A fitted model's guesses for real and hypothetical materials

ML-r2SCAN+rVV10 gives SnZnTe2 (Cm) (remark: without LO-TO splitting) an ω<sub>max</sub>(Γ) of 177 cm-1.
ML-r2SCAN+rVV10 gives SbRuTe (No. 14) (remark: without LO-TO splitting) an ω<sub>max</sub>(Γ) of 255 cm-1.
ML-r²SCAN predicts that AgInGeO<sub>4</sub> (No. 82) (remark: without LO-TO splitting) has an ω<sub>max</sub>(Γ) of 791 cm-1.
ML-r2SCAN+rVV10 gives K<sub>3</sub>Rb<sub>3</sub>Au<sub>2</sub>O<sub>2</sub> (No. 12) (remark: without LO-TO splitting) an ω<sub>max</sub>(Γ) of 368 cm-1.
ML-r2SCAN+U predicts that Si<sub>2</sub>Se<sub>3</sub> (No. 62) (remark: without LO-TO splitting) has an ω<sub>max</sub>(Γ) of 424 cm-1.
ML-r2SCAN+rVV10 gives K12TcMo3Se32 (C2) (remark: without LO-TO splitting) an ω<sub>max</sub>(Γ) of 318 cm-1.
ML-r2SCANh predicts that Li<sub>17</sub>Te<sub>2</sub>Au<sub>3</sub>O<sub>19</sub> (No. 8) (remark: without LO-TO splitting) has an ω<sub>max</sub>(Γ) of 743 cm-1.
ML-r2SCANh gives Nd<sub>2</sub>Mg<sub>2</sub>TiH<sub>6</sub>O<sub>10</sub> (No. 176) (remark: without LO-TO splitting) an ω<sub>max</sub>(Γ) of 3758 cm-1.
ML-r²SCAN gives Al<sub>2</sub>Cr<sub>4</sub>FeF (No. 8) (remark: without LO-TO splitting) an ω<sub>max</sub>(Γ) of 403 cm-1.
ML-r²SCAN predicts that Ac<sub>4</sub>FeOS<sub>6</sub> (No. 186) (remark: without LO-TO splitting) has an ω<sub>max</sub>(Γ) of 385 cm-1.
ML-r2SCAN+rVV10 predicts that Al<sub>9</sub>TlAg<sub>8</sub>TeS<sub>17</sub> (No. 5) (remark: without LO-TO splitting) has an ω<sub>max</sub>(Γ) of 483 cm-1.
ML-PBEsol+U predicts that Sr<sub>6</sub>Ru<sub>3</sub>S<sub>14</sub> (No. 143) (remark: without LO-TO splitting) has an ω<sub>max</sub>(Γ) of 457 cm-1.